A machine-learned model estimated all of the following values to approximate the stated functional; they are not calculations or measurements. Some random noise has been added.

When a chromium–vacancy defect pair (Cr_Ca–V_F) in cubic calcium difluoride is treated with ML-predicted HSE06 hybrid DFT, the pair binding energy for neutral pair from neutral constituents (isolated defects minus complex) is about -0.1 eV.
When a complex of a niobium interstitial defect and a zinc interstitial defect in θ-alumina (C2/m, No. 12) is treated with ML-predicted HSE06 hybrid DFT, the complex binding energy (neutral pair from neutral constituents, energy released on pairing) is 0.5 eV.
Question: For the Al_Si substitutional defect placed at the a-Y0.8Ta0.2O1.7-on-SiGe3(001) interface (remark: an idealized interface; a learned potential made the glass), what is the dopant segregation energy in ML-predicted r2SCAN meta-GGA? Answer: about -0.2 eV.
At the ML-predicted HSE06 hybrid DFT level, the complex binding energy (energy released on pairing) for neutral defects for an interstitial scandium atom neighboring phosphorus on the oxygen site (Scᵢ–P_{O}) in ceria (CeO₂) is 2.35 eV.
The total complex binding energy (summed formation energies of the neutral constituents minus that of the neutral cluster) that ML-predicted HSE06 hybrid DFT assigns to the dopant-decorated vacancy InBi2V in diamond-cubic Ge is about 3.8 eV.
Within the ML-predicted HSE06 hybrid DFT approximation, the E_bind for neutral pair from neutral constituents (positive means attraction) for a Cr substitutional adjacent to a Sn substitutional in diamond cubic Si takes the value about 0.7 eV.
For an interface holding sulfur at 3.0 atoms per nm² between Bi(0001) and TaN-terminated tungsten carbide-type TaN(10-11) (remark: this method has passed no lab check, and failed one on pairs that react), we find the ML-predicted r2SCAN+rVV10 work of separation (relaxed, with the impurity staying on whichever surface gives the lower energy) to be 0.7 J m-2.
What does ML-predicted r2SCAN meta-GGA give for the work of separation of the AgMg(110)/GaN(10-10) interface after the addition of 5.1 carbon atoms per square nanometre (remark: not checked against measurements)? 0.88 J m-2.
ML-predicted r2SCAN+rVV10 predicts the impurity-modified work of separation for Sc(0001) on bixbyite-type In2O3(110) with 4.8 atoms of carbon per square nanometre trapped beneath the film (remark: this method failed a lab check: a work of adhesion's change between two substrates) to be about 5.95 J m-2.
Result for Co_i–O_i in diamond cubic Si, ML-predicted HSE06 hybrid DFT level, binding energy E_b for neutral defects (positive = bound): 0.64 eV.
The ML-predicted HSE06 hybrid DFT prediction for the complex binding energy (positive means attraction) for neutral defects of the O_Si–Mn_Ge pair in zinc-blende SiGe (ordered alloy structure) is 1.9 eV.
[ML-predicted r2SCAN meta-GGA] The work of separation (relaxed, with the impurity staying on whichever surface gives the lower energy) for Pt3Sn(111)/quartz-type SiO2(0001) with a sheet density of 1.1e15 magnesium atoms per cm² between film and substrate (remark: not checked against measurements) is 0.3 J m-2.
Applied to the Cd_Hf–Oᵢ pair in zircon-type HfSiO₄, ML-predicted HSE06 hybrid DFT gives the association energy (neutral pair from neutral constituents, positive means attraction) as 1.1 eV.
The binding energy (cost of moving the two defects far apart, all species neutral) that ML-predicted HSE06 hybrid DFT assigns to the selenium-on-S substitution in the first coordination shell of one chlorine atom adsorbed on the sheet in 1L-WS2 is 0.5 eV.
Estimated binding energy (positive if they attract) (between neutral defects) for C on O's site next to C on O's site in ZrSiO4 (I41/amd) (ML-predicted HSE06 hybrid DFT): 3.3 eV.
We consider substitutional sulfur on the Ge site sitting between the Pt3Si (cementite type) film and the Ge(111) surface (remark: an idealized interface), for which the ML-predicted r2SCAN meta-GGA segregation energy per atom (most stable interface position minus a position inside the semiconductor) is -2.3 eV.
